# Predictions of a model fitted to DFT

* LiAg3Ta4O12 (lithium silver tantalum oxide) in P-4m2: ML-DFT (r2SCAN) hole effective mass mh* 2.96 m_0